ML estimates for real and hypothetical materials (not first-principles results):

[ML-r2SCAN meta-GGA] LuPaO4 (space group C2/c): predicted bandgap volume deformation potential αV = -0.1 eV
[ML-r2SCAN meta-GGA] CaHfTeO6 (space group #163): predicted bandgap volume deformation potential αV = -3.2 eV
[ML-r²SCAN+rVV10] AlGeTe8 (space group P21/c): predicted bandgap volume deformation potential αV = 2.5 eV
[ML-r2SCAN meta-GGA] Rb2C2O5 (space group P1): predicted bandgap volume deformation potential αV = -3.8 eV
[ML-r²SCAN+rVV10] FeRh2O8(O2) (space group #2): predicted bandgap volume deformation potential αV = 0.6 eV
[ML-r²SCAN+rVV10] NbOI3 (space group C2): predicted bandgap volume deformation potential αV = 0.8 eV
[ML-r²SCAN+rVV10] C16H22Nd2O14P4 (space group #2) (remark: 4f levels left out): predicted bandgap volume deformation potential αV = 1.7 eV
[ML-r2SCAN meta-GGA] FrRbHo2P4O14 (space group P-3m1) (remark: 4f levels left out): predicted bandgap volume deformation potential αV = -4.3 eV
[ML-r²SCAN+rVV10] Sr2ZnSbP (space group Cmc21): predicted bandgap volume deformation potential αV = 1.3 eV
[ML-r2SCAN meta-GGA] rubicline (RbAlSi3O8): predicted bandgap volume deformation potential αV = -4.1 eV
[ML-r2SCAN meta-GGA] Pr3TaO7 (space group P-1) (remark: 4f levels left out): predicted bandgap volume deformation potential αV = 0.5 eV
[ML-r²SCAN+rVV10] BiSbS3 (space group #62): predicted bandgap volume deformation potential αV = 2.0 eV
[ML-r²SCAN+U] Mg2PtF8 (space group #12): predicted bandgap volume deformation potential αV = -1.3 eV
[ML-r²SCAN+U] Bi2CuCoO6 (space group #146): predicted bandgap volume deformation potential αV = -0.7 eV
[ML-r²SCAN+rVV10] ZnInAlTe3Se (space group #14): predicted bandgap volume deformation potential αV = 0.6 eV
[ML-r²SCAN+U] InCr2VO6 (space group #146): predicted bandgap volume deformation potential αV = 0.7 eV